Machine-learning estimates, not calculations

Task: estimate the surrogate r2SCAN+rVV10 result for the P6$_{3}$/mcm Sc$_{5}$Ge$_{3}$(10$\bar{1}$1)/P$\bar{4}$2$_{1}$m BaTe$_{3}$(100) interface (remark: this method failed a lab check: work of separation).
Answer: work of separation 2.04 J/m²

Q: What does surrogate r2SCAN+rVV10 give for the Fm$\bar{3}$m PbS(110)/Pna2$_{1}$ ZnCl$_{2}$(010) interface?
A: The work of separation is 0.65 J/m².

Task: estimate the surrogate r2SCAN+rVV10 result for Au(001) on BaSO4(100) (baryte structure) (remark: this method failed a lab check: a work of adhesion's change between two substrates).
Answer: work of separation 0.43 J/m²

Task: estimate the surrogate r2SCAN+rVV10 result for the P$\bar{3}$m1 Zr$_{5}$Te$_{6}$(11$\bar{2}$0)/Pm$\bar{3}$m BaNbO$_{3}$(110) interface.
Answer: work of separation 1.39 J/m²

Q: What does surrogate r2SCAN+rVV10 give for the P6$_{3}$/mmc TiSe(10$\bar{1}$0)/Pmc2$_{1}$ AlInN$_{2}$(110) [wurtzite (10-10)] interface (remark: this method failed a lab check: work of separation)?
A: The work of separation is 1.57 J/m².

Task: estimate the surrogate r2SCAN+rVV10 result for the Pnma PtGe(001)/Fd$\bar{3}$m LaRh$_{2}$(100) interface.
Answer: work of separation 3.02 J/m²

Q: What does surrogate r2SCAN+rVV10 give for the P6$_{3}$/mmc Be(0001)/Cmcm TiSi$_{2}$(010) interface?
A: The work of separation is 3.16 J/m².

Task: estimate the surrogate r2SCAN+rVV10 result for the Pm$\bar{3}$m Ni$_{3}$Ge(100)/I4/mcm W$_{2}$B(001) interface.
Answer: work of separation 6.71 J/m²

Task: estimate the surrogate r2SCAN+rVV10 result for C2/m NbAs2(001) on Fm-3m Ir(111).
Answer: work of separation 4.29 J/m²

Task: estimate the surrogate r2SCAN+rVV10 result for TiAl-terminated antiperovskite-type Ti$_{3}$AlN(111) covered by TiAl(101) (remark: this method has passed no lab check, and failed one on pairs that react).
Answer: work of separation 3.97 J/m²

Q: What does surrogate r2SCAN+rVV10 give for the P6$_{3}$/mmc Mg(10$\bar{1}$0)/Pnma Ru$_{2}$Si(100) interface?
A: The work of separation is 3.39 J/m².

Task: estimate the surrogate r2SCAN+rVV10 result for P42/mnm TaO2(110) on R-3m KErS2(0001) (remark: this method failed a lab check: work of separation).
Answer: work of separation 0.32 J/m²

Q: What does surrogate r2SCAN+rVV10 give for fluorite-type CaF$_{2}$(110) covered by Ca(111) (remark: this method failed a lab check: a work of adhesion's change between two substrates)?
A: The work of separation is 0.63 J/m².

Task: estimate the surrogate r2SCAN+rVV10 result for the P6/mmm Li$_{3}$N(10$\bar{1}$0)/I4/mmm RbAgO(110) interface.
Answer: work of separation 0.58 J/m²

Task: estimate the surrogate r2SCAN+rVV10 result for the Pm$\bar{3}$m PdCu$_{3}$(110)/P$\bar{4}$2$_{1}$c Pd$_{4}$S(100) interface.
Answer: work of separation 3.42 J/m²

Q: What does surrogate r2SCAN+rVV10 give for the Pm$\bar{3}$m TbZn(111)/P3$_{1}$21 AlAsO$_{4}$(0001) interface (remark: this method failed a lab check: work of separation)?
A: The work of separation is 3.57 J/m².